Estimates from a network trained on simulations for materials that may not exist (not calculations).

compound & symmetry & case & method & remark & result \\
\hline
Rh(111) on La-ended La2SiO5(010) (X1 oxyorthosilicate structure) & - & - & ML-r²SCAN+rVV10 with HSE06 band edges & - & E$_c$ − E$_F$ at the interface 2.87 eV \\
two-layer AcTe$_2$Se slab & - & - & ML-r²SCAN+rVV10 & this method failed a lab check & reversible work of separation per unit interface area 0.361 J/m² \\
a-La$_{34}$Si$_7$O$_{47.2}$N$_{11.8}$ & - & - & an ML model of a learned potential & - & mass density (ρ) 5.67 g/cc \\
Sc$_3$Au$_2$In$_2$ & No. 65 & - & ML-r²SCAN & - & ΔH$_f$ -0.67 eV/atom \\
Nd$_2$FeIrO$_6$ & No. 14 & - & ML-r²SCAN & 4f levels left out & predicted band gap E$_g$ 0.57 eV \\
Mo$_2$CAs & No. 194 & (20$\bar{2}$1) facet & ML-r²SCAN & - & work function 4.46 eV \\
a-Sb-Si-Ge-S (29 at.% Si, 21 at.% Ge and 19 at.% S, balance Sb) & - & - & ML-r²SCAN+D3 & a learned potential made the glass & formation energy per atom -0.06 eV/atom \\
a-Zn-Mg-In-Ga-O (cation ratio Zn:Mg:In:Ga = 54:21:15:10) & - & - & ML-r²SCAN & a learned potential made the glass & static relative permittivity ε$_r$ 12.3 \\
zinc-blende BeTe(110)/scheelite-type CaZnF$_4$(001) interface & - & - & ML-r²SCAN+rVV10 & this method failed a lab check & work of separation (WoS) 0.91 J/m² \\
TiSnPdO6 & Fmm2 & Gd on Pd's site & ML-DD-RSH-CAM & further charges may be stable; 4f levels left out & E(+1/0) - E$_{VBM}$ 0.66 eV \\
crystalline Ru$_3$W on top of Al$_2$O$_3$ & - & - & ML-r²SCAN & a learned potential made the glass; this method failed a lab check & Φ$_m$,eff 4.64 eV \\
Ba$_3$Sr$_3$Zr$_4$Se$_4$S$_{10}$ & No. 156 & - & ML-r²SCAN & - & static k value 41.2 \\